A fitted model's guesses for possibly hypothetical materials.

(010) V₃HfN₆ surface (Pmn2₁, No. 31) by ML-r2SCAN -> surface energy σ 1.07 J/m^2
(013) Gd₁₁SbAl₂₀O₄₈ surface (F222, No. 22) by ML-r2SCAN -> surface energy σ 1.58 J/m^2
amorphous H58Al42 oxide by ML-r²SCAN with HSE06's shift (remark: a learned potential made the glass; this method failed a lab check) -> predicted Tauc-plot optical bandgap 6.07 eV
Sr0.5Pb0.5Sn0.75Ti0.25O3/BiAl0.5Y0.5O3 on LaScO3(001) by an ML model of a dielectric-dependent hybrid with spin–orbit coupling (remark: this method failed a lab check) -> valence band offset Ev(Sr₀.₅Pb₀.₅Sn₀.₇₅Ti₀.₂₅O₃) − Ev(BiAl₀.₅Y₀.₅O₃) 0.03 eV
(210) ZrLa₂O₅ surface (Pnma, No. 62) by ML-r2SCAN -> ionization energy 5.91 eV
BaCa2O3 (P-3m1), (10-11) surface, from the bulk band edges by ML-HSE06 -> ionization energy 3.93 eV
monolayer BiOCl on VSe2 by ML-r²SCAN+rVV10 with HSE06 band edges (remark: this method failed a lab check) -> n-type Schottky barrier height 0.55 eV
InGeV8S16 (P-4m2) by ML-HSE06 -> predicted band gap 0.96 eV